Estimated by a model fitted to DFT

Within surrogate HSE06, a nearest-neighbor pair of interstitial Na and Si replacing an Al atom in α-Al2O3 is found to have a binding energy of the 0 complex of 1.37 eV. Within ML-HSE06, Re in place of one Si atom paired with Se on the O site in alpha-quartz SiO2 in P3221 is found to have a binding energy (Fermi level at the conduction band's bottom) of 1.27 eV. Within ML-predicted r2SCAN, Zr hopping via vacancies in TiSi2 in Fddd (C54, on Si's site, paired with a vacancy of Si) is found to have a migration enthalpy of 1.51 eV. Within surrogate HSE06, Te on the N sublattice adjacent to an interstitial Be atom in wurtzite GaN in P63mc is found to have a complex binding energy for total charge +3 of -0.86 eV. A complex of Al substituting for W and substitutional P on the Se sublattice in 2H-WSe2 in P63/mmc was studied in surrogate HSE06, where its binding energy in the neutral charge state equals 0.52 eV. Within surrogate r2SCAN, Co in interstitial configuration [+2] in SiC in P63mc (4H) is found to have a migration enthalpy of 2.4 eV. Within estimated HSE06, Be on Zr's site next to W on Si's site in zircon, ZrSiO4 is found to have an energy released by the reaction Be_Zr(-2) + W_Si(+1) → Be_Zr–W_Si(-1) of 1.35 eV. Within ML-predicted HSE06, the nearest-neighbour pair of substitutional Nb on the B site and substitutional Sr on the B site in cubic BN (remark: shallow levels aren't counted) is found to have a ε(0/-1) referenced to the valence band edge of 4.38 eV. Within estimated HSE06, interstitial Li next to interstitial vanadium (V, which isn't a vacancy) in zinc-blende GaAs in F-43m (remark: shallow levels aren't counted) is found to have a charge-state transition level (3+/2+) referenced to the VBM of 0.08 eV. Within ML-HSE06, a nearest-neighbor pair of substitutional Y on the Hf sublattice and Se substituting for O in monoclinic HfO2 (remark: shallow levels aren't counted) is found to have a transition level above valence band (+5/+3) of 0.98 eV. Within ML-predicted HSE06, one Zn atom in place of a host Ga atom in the first coordination shell of the F_i defect in β-Ga2O3 (remark: shallow levels aren't counted) is found to have a +1/0 level, VBM-referenced of 0.51 eV. Within ML-predicted HSE06, vacancy-mediated Ca_B (V_B partner), q = -4 in BAs (zinc-blende) is found to have a migration barrier of 4.01 eV.